Estimates, from a fitted model

compound | ML-estimated formation enthalpy per atom [eV/at.]
YS2, -2.00
Al6SnO11, -3.19
TeCl2, -0.51
KNaO, -1.36
HgICl, -0.53
CaSc4Ni2, -0.31
Li6.568Pt9.852Ge4 (No. 63), -0.63
Cu0.95Ni0.05AsO5.5H4, -1.14
BRu2, -0.15
Al1.5LaNi3.5 (No. 191), -0.53
YbAuAl3, -0.59
Sr2Ca(LaO3)2, -3.40
Ir2O, -0.07
ZnBaSi2O6, -3.01
SBr2O, -0.46
Ni2W3O8, -1.75